Properties predicted by machine learning for possibly hypothetical materials (not first-principles results).

At the ML-r2SCAN level, the amorphous HfO2/Pd3Zr interface, with 2 O/nm² at the interface (remark: a learned potential made the glass; this method failed a lab check) shows an effective work function of 4.38 eV.
According to ML-r2SCAN, the hexagonal C6B16 (10-11) surface (P6_3/m) has an ionization energy of 5.22 eV.
According to ML-r2SCAN, tetragonal MnCr2Co3Pt6 (I4/mmm) has an unscreened plasma frequency of 4.07 eV.
According to ML-r2SCAN+rVV10 with HSE06 band edges, the NbN(100)/1L α-In2Se3 (tetrahedral In down) junction (remark: this method failed a lab check) has an n-type SBH of 0.00 eV.